A fitted model's guesses.

ML-DFT-r2SCAN run on HfZr2GaGe2Rh3 in Amm2 finished: shear modulus μ = 81 GPa
ML-DFT-r2SCAN run on WFeAs4 in P21/c finished: shear modulus μ = 109 GPa